Surrogate-model predictions

w-AlN, complex formed by an iron atom occupying an aluminum lattice site and a tin atom occupying an aluminum lattice site (Fe_Al–Sn_Al) | ML-predicted DFT-HSE06 (remark: shallow levels aren't counted) | (0/2-) CTL above the VBM 4.9 eV
alpha-quartz SiO2, complex formed by an arsenic atom occupying a silicon lattice site and a beryllium atom occupying a silicon lattice site (As_Si–Be_Si) | ML-DFT-HSE06 | association energy (energy released on pairing) for p-type limit, E_F = E_v 0.22 eV